ML-r²SCAN with HSE06 band edges predicts that the $\mathrm{C_{P}}$ defect in Ca$_{3}$Ge$_{2}$P$_{4}$ [P2$_{1}$/c] (in the growth environment that most promotes this defect) (remark: further charges may be stable) has a formation energy with Fermi level in mid gap of 2.27 eV.

ML-r²SCAN+rVV10 with HSE06 band edges gives Ibam SiSe2(110) on I41/amd ZrSiO4(110) a valence offset (film less substrate) of 3.01 eV.

ML-r²SCAN gives Fe3ZrP [R-3m] an estimated band gap of 0.00 eV.

ML-r²SCAN gives a (0001)-oriented surface of La$_{3}$Ir$_{2}$Te [P$\bar{3}$m1] a work function of 4.33 eV.

ML-r²SCAN gives Ba$_{5}$Ti$_{3}$In$_{2}$O$_{14}$ [P2$_{1}$/c] a static permittivity of 30.4.

ML-r²SCAN gives Co$_{2}$TiMg [P$\bar{1}$] an estimated band gap of 0.00 eV.

ML-r²SCAN+rVV10 with HSE06 band edges gives the trigonal Ho$_{2}$O$_{2}$Se(0001)/rhombohedral Sr$_{2}$NI(10$\bar{1}$4) heterojunction (remark: 4f levels left out) a valence offset (film less substrate) of -0.13 eV.

ML-r²SCAN predicts that LuMg$_{2}$Se$_{3}$ [P$\bar{3}$m1] has a shear modulus of 41.7 GPa.

an ML model of the study of a defect (r²SCAN+rVV10, against HSE06's band edges) predicts that interstitial F in LaBiOSe2 [P4/nmm] (remark: further charges may be stable) has a defect's formation energy in mid-gap, under the growth that favours it of 1.23 eV.

ML-r²SCAN+U predicts that potassium ferrite [I$\bar{4}$2d] (remark: without LO-TO splitting) has a top optical phonon of 747 cm⁻¹.

an ML model of a dielectric-dependent hybrid with spin–orbit coupling gives KTaO3/PbHfO3 on SrSnO3(001) (remark: this method failed a lab check) a hole barrier from the first layer into the second of -0.84 eV.

ML-r²SCAN gives Fr$_{2}$Rb$_{3}$IO$_{6}$ [Cc] a mean electron mass of 0.47 electron masses.